# Machine-learning estimates (not simulated directly)

glassy Al0.5Lu0.5O1.5 by ML-r2SCAN+rVV10 (remark: a learned potential made the glass) -> elastic modulus 127 GPa